Estimates for ideal, clean interfaces

compound	functional	remark	work of separation [J/m²]
TlInSe2(100) deposited on GaAs(111)A	ML-estimated r2SCAN+rVV10	-	0.47
Zr5Al3C(0001) deposited on Li2Se(111)	ML-estimated r2SCAN+rVV10	this method failed a lab check: work of separation	1.08
TiAl3(112) deposited on Cu3Au(110)	ML-estimated r2SCAN+rVV10	-	2.88
AuSn4(001) deposited on bcc W(110)	ML-estimated r2SCAN+rVV10	-	2.71
Mo(111) deposited on hexagonal NbN(10-11)	ML-estimated r2SCAN+rVV10	-	4.72
Ta(100) deposited on Nb2AlC(0001)	ML-estimated r2SCAN+rVV10	-	4.49
Ti3O(0001) deposited on TaMoN(001)	ML-estimated r2SCAN+rVV10	-	3.39
TbTe(100) deposited on LaRh(001)	ML-estimated r2SCAN+rVV10	-	1.22